Predictions of a model fitted to DFT (not calculations).

Calculations on a-HfO2 with a crystalline Re3W metal gate with ML-r²SCAN (remark: a learned potential made the glass; this method failed a lab check) yield a Φm,eff of 4.3 eV.
With an ML model of the study of adsorption in HSE06 (starting from r2SCAN's structures), we obtain for the (01-12) surface plane of trigonal CuTmSe2 [P3m1] an E_ads(O) from HSE06 of 1.2 eV.
Calculations on Bi (0001)/ZrO2 (001) (tetragonal zirconia type) with ML-r2SCAN+rVV10 with HSE06 band edges yield an n-type SBH of 1.3 eV.
Calculations on Pt(001) on Li3PO4(110) (lithiophosphate structure) with ML-r2SCAN+rVV10 with HSE06 band edges yield an n-type SBH of 5.2 eV.
Calculations on tetragonal BePd2SiTe4 [I-4] with ML-r²SCAN yield a bulk modulus K of 68 GPa.
Calculations on NaScO2 [C2/c] with ML-r2SCAN+rVV10 yield a bulk modulus K of 127 GPa.
Calculations on the (110) surface plane of tetragonal RhNiLaGe2 [P4/nmm] with ML-r²SCAN yield a hydrogen adsorption energy calculated with the r²SCAN functional of -0.6 eV.
Calculations on Zn0.57Si0.25W0.18O1.61 glass with ML-r2SCAN+rVV10 (remark: a learned potential made the glass) yield a modulus of elasticity in tension of 66 GPa.